Estimates for ideal, clean interfaces

Crystal & Functional & Work of separation [J/m^2] \\
\hline
HfS3(001) (P21/m)/IrF3(01-12) (R-3c) interface & ML-r2SCAN+rVV10 & 0.6 \\